Q: What does ML-r2SCAN on a learned potential's paths give for Pd vacancy migration in trigonal Ba2Pd4GaSn (space group P-3m1, No. 164) (path: the easiest)?
A: The diffusion energy barrier is 1.13 eV.